Compound, Symmetry, Case, Theory, Remark, Result
monoclinic Ti₂Nb₃Si₆Ge₂, P2₁/m, -, ML-r2SCAN, -, estimated Eg 0.0 eV
hexagonal TlTaSi₃O₉, P-6c2, (11-20) surface, an ML model of the study of adsorption in HSE06 (starting from r²SCAN's structures), -, adsorption energy E_ads of F at the HSE06 level -0.3 eV
monoclinic Sr₄Te₃O, P2/c, "neutral V_Sr, Sr-rich", ML-r²SCAN+rVV10, -, formation energy 6.0 eV
Sr2Ac2TiAl2SiO12, P4/nmm, -, ML-r2SCAN, -, effective hole mass 1.8 m_e
orthorhombic TaPd₂, Immm, -, "ML-r²SCAN, quasi-harmonic to first order", -, average linear CTE at room temperature (r2SCAN) 9 10⁻⁶/K
monoclinic K₅Mg₂O₅, C2/m, -, ML-r²SCAN+rVV10, -, bulk modulus B0 42 GPa
orthorhombic MnAl₆, -, -, ML-PBEsol, -, bulk modulus B0 107 GPa
chalcopyrite magnesium germanium arsenide, -, "Al_Mg, in the growth environment that most promotes this defect", ML-r²SCAN with HSE06 band edges, further charges may be stable, defect formation energy at mid-gap 0.5 eV
"Fm-3m NbN(100) on Fd-3m Ge(110), fit 3", -, -, ML-r²SCAN+rVV10, this method failed a lab check, work of separation (WoS) 1.5 J m-2
hexagonal Nb (niobium), P6₃/mmc, (0001) surface, ML-r2SCAN, -, work function 3.9 eV
amorphous As42Ta40Al18 oxide, -, -, an ML model of a learned potential, -, ρ_mass 4.8 g/cc
Mg2HgAs6P4, I222, -, ML-HSE06, -, estimated Eg 1.7 eV
I-42m Cu2CdSnTe4(001) on P-43m Cu3TaSe4(100), -, -, ML-r²SCAN+rVV10 with HSE06 band edges, -, hole barrier from Cu₂CdSnTe₄ into Cu₃TaSe₄ 0.9 eV
hexagonal TaPd₂Ni, P6₃/mmc, -, ML-r2SCAN, -, enthalpy of formation -0.3 eV atom⁻¹
"Ima2 Ba2In2O5(100) on F-43m ZnSe(110), fit 2", -, -, ML-r²SCAN+rVV10, this method failed a lab check, work of separation (WoS) 1.5 J m-2
rhombohedral LaBCa₂O₆, R3, -, ML-r²SCAN+U, -, effective hole mass 7 m_e
trigonal Zn₂O(GeN₂), P3m1, -, ML-r²SCAN+rVV10, -, enthalpy of formation -0.7 eV atom⁻¹
CaCu2Au, Fm-3m, -, ML-r2SCAN, -, estimated Eg 0.0 eV
LiEuO2, I41/amd, "(103) surface, from the bulk band edges", ML-HSE06, -, ionization potential 5.4 eV
hexagonal ScCuAl, P-62m, (10-11) surface, ML-r2SCAN, -, work function 3.6 eV
melt-quenched amorphous Ge₀.₅₂Y₀.₂₇Sr₀.₂₁O₁.₄₄₁N₀.₁₄₃, -, -, ML-r2SCAN, a learned potential made the glass, E_form -2.6 eV atom⁻¹
cubic TaCoRuIn, F-43m, -, ML-r2SCAN, -, estimated Eg 0.0 eV
Si2AsPCl2, P21, S on Cl's site, "an ML model of the study of a defect (r²SCAN+rVV10, against HSE06's band edges, with one trapped carrier's self-interaction removed)", further charges may be stable, defect formation energy at mid-gap under the most favorable growth conditions 1.1 eV
TaBeSi, P-43m, -, ML-r2SCAN, -, ρ(300 K) 21 micro-ohm cm
"In₀.₀₆₂₅Ga₀.₉₃₇₅N–In₀.₁₂₅Al₀.₆₂₅Ga₀.₂₅N heterointerface, strained to In₀.₁₈₇₅Ga₀.₈₁₂₅N (0001)", -, -, ML-HSE06 + spin-orbit coupling, this method failed a lab check, electron barrier from In₀.₀₆₂₅Ga₀.₉₃₇₅N into In₀.₁₂₅Al₀.₆₂₅Ga₀.₂₅N 0.5 eV
cubic Be₂Fe₂BMo, Pn-3, -, ML-r2SCAN, -, Drude plasma energy ħΩ_p 2.3 eV
amorphous Ag94Zr6 oxynitride with 12% N, -, -, ML-r²SCAN+rVV10, a learned potential made the glass, modulus of elasticity 58 GPa
MoSe₂(0001) deposited on InGaSb₂(100) [zincblende (110)], -, -, ML-r²SCAN+rVV10 with HSE06 band edges, -, hole barrier from MoSe₂ into InGaSb₂ -0.8 eV
rhombohedral ordered Hg₀.₅Mg₀.₅Te₀.₅Se₀.₅, R3m, -, ML-r²SCAN+rVV10, without LO-TO splitting, highest phonon wavenumber at q = 0 (without LO–TO splitting) 254 cm-1
CaPtF₆(01-12) on a B₆O(0001) substrate, -, -, ML-r²SCAN+rVV10, this method failed a lab check, work of separation (WoS) 3.0 J m-2
α-Na₃UO₄, -, calculated at 300 K, ML-r²SCAN+U, -, lattice thermal conductivity without isotope scattering 4 W/mK
BaAl2O4, P21, "O vacancy, in the growth that favours it most", ML-r²SCAN with HSE06 band edges, further charges may be stable, defect formation energy at mid-gap 0.3 eV